Learned estimates of DFT results for possibly hypothetical materials:

CdAl<sub>4</sub>P<sub>4</sub>Se (R3m), cadmium on the aluminum site, under the most favorable growth conditions for the defect | ML-r²SCAN+rVV10 with HSE06 band edges (remark: further charges may be stable) | energy of formation for net charge -1 with the electron chemical potential at the VBM 1.58 eV